Output of a DFT surrogate for known or invented materials

compound & method & remark & interfacial work of separation [J m-2] \\
\hline
bilayer of PdSeS & ML-r2SCAN+rVV10 & this method failed a lab check & 0.413 \\
bilayer FeCl2 & ML-r2SCAN+rVV10 & this method failed a lab check & 0.207 \\
bilayer InGeTe3 & ML-r2SCAN+rVV10 & this method failed a lab check & 0.264 \\
bilayer HfCSe & ML-r2SCAN+rVV10 & this method failed a lab check & 0.372 \\